Machine-learning estimates, not calculations

| Crystal | Functional | Remark | W_sep [J/m^2] |
|---|---|---|---|
| film of cubic RuAl (100) on tetragonal Hf2Ge (101) | surrogate r²SCAN+rVV10 | - | 4.9 |
| film of tetragonal WSi2 (001) on orthorhombic KO (010) | surrogate r²SCAN+rVV10 | this method failed a lab check: work of separation | 2.2 |